a-In0.7Al0.3O0.91N0.39 deposited on GaN by ML-r2SCAN with hybrid band edges (remark: a learned potential made the glass; this method failed a lab check) -> ΔE_c (In0.7Al0.3O0.91N0.39 relative to GaN) -1.1 eV